Approximate values from a learned model for known or invented materials

ML-r²SCAN predicts that Ca3CoNb2O12 (space group R-3m) has a minimum unscreened plasma frequency of 0.7 eV.
ML-r²SCAN gives Ca3O3Te (space group R-3) an effective hole mass along the crystallographic c axis of 4 m₀.